Surrogate-model predictions

ML-r²SCAN+rVV10 predicts that trigonal GeO$_2$(01$\bar{1}$1) covered by cubic Fe(110) (remark: this method failed a lab check: work of separation) has a work of separation of 2.32 J/m^2.
ML-r²SCAN+rVV10 gives Pm-3m TiRe(100) on P6/mmm AlB2(10-12) a work of separation of 6.26 J/m^2.
ML-r²SCAN+rVV10 predicts that hexagonal Ti$_2$InN(0001) covered by cubic ZrB$_{12}$(110) has a work of separation of 5.49 J/m^2.
ML-r²SCAN+rVV10 predicts that cubic CdTe(111)B covered by hexagonal BeO(0001)B has a work of separation of 0.63 J/m^2.
ML-r²SCAN+rVV10 gives CuZn(110) deposited on ZrO$_2$(110) (polar orthorhombic hafnia type) (remark: this method failed a lab check: a work of adhesion's change between two substrates) a work of separation of 1.27 J/m^2.
ML-r²SCAN+rVV10 gives fluorite ThO$_2$(111) covered by tetragonal Ta$_2$Se(001) (remark: this method failed a lab check: work of separation) a work of separation of 0.44 J/m^2.
ML-r²SCAN+rVV10 gives Fm-3m Cu(110) on Pn-3m Cu2O(110) (remark: this method failed a lab check: work of separation) a work of separation of 2.66 J/m^2.
ML-r²SCAN+rVV10 predicts that hexagonal Sm(0001) covered by cubic ScPd$_3$(111) has a work of separation of 3.09 J/m^2.
ML-r²SCAN+rVV10 predicts that Im-3m Na(110) on Pnma SrSnO3(001) (remark: this method failed a lab check: work of separation) has a work of separation of 1.43 J/m^2.
ML-r²SCAN+rVV10 predicts that tetragonal ZrSiSe(001) covered by orthorhombic CoB(001) has a work of separation of 1.25 J/m^2.
ML-r²SCAN+rVV10 gives orthorhombic IrSi(010) covered by hexagonal NbN(10$\bar{1}$1) a work of separation of 3.86 J/m^2.
ML-r²SCAN+rVV10 gives Sc(0001) on ZnF2(110) (rutile structure) (remark: this method failed a lab check: a work of adhesion's change between two substrates) a work of separation of 3.04 J/m^2.
ML-r²SCAN+rVV10 predicts that tetragonal KAlF$_4$(001) covered by cubic YN(100) has a work of separation of 0.39 J/m^2.
ML-r²SCAN+rVV10 gives hexagonal WC(10$\bar{1}$1) covered by hexagonal Zr$_3$Al$_3$C$_5$(0001) a work of separation of 2.88 J/m^2.
ML-r²SCAN+rVV10 gives antiperovskite K$_3$AuO(100) covered by cubic Nb$_3$Al$_2$C(100) (remark: this method failed a lab check: work of separation) a work of separation of 1.12 J/m^2.
ML-r²SCAN+rVV10 predicts that rhombohedral MgPSe$_3$(0001) covered by hexagonal GaN(0001)A has a work of separation of 1.14 J/m^2.